{"compound": "NiRh2", "space_group": "Immm", "method": "ML-DFT (r2SCAN)", "free-carrier plasma frequency [eV]": 6.3}
{"compound": "CsCuTe", "space_group": "Pnma", "method": "ML-DFT (r2SCAN)", "isotopically pure average lattice thermal conductivity at room temperature (r2SCAN, BTE) [W m-1 K-1]": 0.5}
{"compound": "Pd2B on Cd2SeTe(001)", "method": "ML-DFT (r2SCAN)", "interfacial energy σ [J/m2]": 0.6}
{"compound": "amorphous Mg60Ta27As13 oxide", "method": "an ML model of a learned potential", "density (d) [g/cc]": 5.0}
{"compound": "amorphous Ta0.81Y0.19O1.2N0.74", "method": "ML-DFT (r2SCAN)", "remark": "a learned potential made the glass", "estimated band gap including tail states [eV]": 2.6}
{"compound": "interface of In0.1875Ga0.8125As0.25Sb0.75 with In0.25Al0.75As0.1875Sb0.8125, pseudomorphic on InP(001)", "method": "ML-HSE06 with spin–orbit coupling", "remark": "this method failed a lab check", "Ec(second layer) - Ec(first layer) [eV]": 0.3}
{"compound": "Fm-3m SrF2(110) on P63/mmc Mo2GaC(0001)", "method": "ML-r2SCAN+rVV10", "remark": "this method failed a lab check", "W_sep [J/m2]": 1.0}
{"compound": "Sr3BaCu2O6", "space_group": "Cm", "system": "at 300 K", "method": "ML-DFT (r2SCAN)", "isotopically pure lattice thermal conductivity [W m-1 K-1]": 5}
{"compound": "amorphous Ge21Si29As50 (at.%)", "method": "ML-r2SCAN+rVV10", "remark": "a learned potential made the glass", "mass per unit volume [g/cc]": 4.4}
{"compound": "NaLiZrTeS2", "space_group": "Cmcm", "method": "ML-DFT (r2SCAN)", "effective hole mass [m0]": 0.4}
{"compound": "SrCaAlTaO6", "space_group": "F-43m", "system": "T/K = 300", "method": "ML-DFT (r2SCAN)", "isotopically pure lattice thermal conductivity [W m-1 K-1]": 5}
{"compound": "ZrTi5Zn6", "space_group": "Immm", "method": "ML-DFT (r2SCAN)", "free-carrier plasma frequency [eV]": 1.8}
{"compound": "RuPd", "space_group": "P4/mmm", "system": "(001) face", "method": "ML-DFT (r2SCAN)", "E_surf [J/m2]": 2.0}
{"compound": "Ba4AgGa", "space_group": "P4/mmm", "method": "ML-r2SCAN+rVV10", "estimated band gap [eV]": 0.0}
{"compound": "Ni2CoMoO6", "space_group": "C2/m", "system": "(001) surface, from the bulk band edges", "method": "ML-r2SCAN+U", "ionization potential (IP) [eV]": 5.6}
{"compound": "V3B2/InGaP2(110)", "method": "ML-DFT (r2SCAN)", "interfacial energy σ [J/m2]": 1.1}
{"compound": "Cs5Cd4ReO10", "space_group": "C2/m", "system": "(151) surface", "method": "ML-r2SCAN+rVV10", "ionization potential (IP) [eV]": 3.4}
{"compound": "Ti4P3C2", "space_group": "Cmcm", "system": "(130) face", "method": "ML-DFT (r2SCAN)", "workfunction [eV]": 4.5}
{"compound": "ErTaC2", "space_group": "P-6m2", "method": "ML-DFT (PBEsol)", "bulk modulus B0 [GPa]": 223}
{"compound": "β-Zr2N2S(0001) deposited on chalcopyrite AgAlTe2(101)", "method": "ML-r2SCAN+rVV10", "remark": "this method failed a lab check", "W_sep [J/m2]": 0.5}
{"compound": "SrAgTaSe4", "space_group": "P21/m", "method": "ML-hybrid DFT (HSE06)", "estimated band gap [eV]": 2.4}
{"compound": "amorphous Fe62Si38 oxynitride with 40% N", "method": "ML-r2SCAN with HSE06's shift", "remark": "a learned potential made the glass; this method failed a lab check", "estimated Tauc gap [eV]": 3.5}
{"compound": "CaNb2O6", "space_group": "P-31m", "method": "ML-DFT (r2SCAN)", "remark": "without LO-TO splitting", "highest phonon wavenumber at q = 0 (without LO–TO splitting) [cm⁻¹]": 741}
{"compound": "RhSb on Ge(111)", "method": "ML-r2SCAN with HSE06 band edges", "remark": "this method failed a lab check", "ΦBn [eV]": 0.7}
{"compound": "Mn6Sc2O9", "space_group": "P-31m", "method": "ML-DFT (r2SCAN)", "modulus of rigidity [GPa]": 64}
{"compound": "InAs0.6875P0.3125/In0.1875Al0.8125As0.75Sb0.25 on Ge(110)", "method": "ML-HSE06 with spin–orbit coupling", "remark": "this method failed a lab check", "Ec(second layer) - Ec(first layer) [eV]": 0.5}
{"compound": "Ir3La2", "space_group": "R32", "method": "ML-DFT (r2SCAN)", "resistivity ρ at 300 K [μΩ-cm]": 120}
{"compound": "YSnCo", "space_group": "P-62m", "system": "paired Sn-on-Y and Y-on-Sn antisites, charge: 0", "method": "ML-DFT (r2SCAN)", "energy required to interchange two atoms on nearby lattice sites [eV]": 2.8}
{"compound": "amorphous Al0.81Si0.19O0.76N0.55", "method": "ML-r2SCAN+rVV10", "remark": "a learned potential made the glass", "Young modulus [GPa]": 190}
{"compound": "BeZn14Cd2Ge2P34", "space_group": "C2/m", "method": "ML-DFT (r2SCAN)", "estimated band gap [eV]": 0.8}
{"compound": "amorphous Ga0.6W0.4O1.38N0.48", "method": "ML-r2SCAN+rVV10", "remark": "a learned potential made the glass", "mass per unit volume [g/cc]": 5.9}
{"compound": "ErCo3B2", "space_group": "P6/mmm", "method": "ML-DFT (r2SCAN)", "resistivity ρ at 300 K [μΩ-cm]": 18}